ML-r2SCAN gives amorphous Mn44N51Mo5 (remark: a learned potential made the glass; the modulus is about 15% above a fully relaxed glass's) an E of 110 GPa.

ML-r²SCAN+rVV10 gives non-crystalline Ti0.88La0.12O1.94 (remark: a learned potential made the glass) an E of 118 GPa.

ML-r²SCAN+rVV10 gives non-crystalline As27S39Sb34 (remark: a learned potential made the glass) an E of 22.5 GPa.

ML-r²SCAN+rVV10 predicts that non-crystalline Ge20In5Se75 (remark: a learned potential made the glass) has an E of 14.8 GPa.

ML-r²SCAN+rVV10 gives non-crystalline Al0.72Zr0.14Hf0.14O1.64 (remark: a learned potential made the glass) an E of 155 GPa.

ML-r²SCAN+rVV10 predicts that amorphous Cu69Al13B10Ti8 oxide (remark: a learned potential made the glass) has an E of 80 GPa.

ML-r²SCAN+rVV10 gives non-crystalline Ga27S73 (remark: a learned potential made the glass) an E of 22.5 GPa.

ML-r²SCAN+rVV10 gives non-crystalline Si0.62B0.27Ca0.11OxNy (N/(N+O) = 0.5) (remark: a learned potential made the glass) an E of 117 GPa.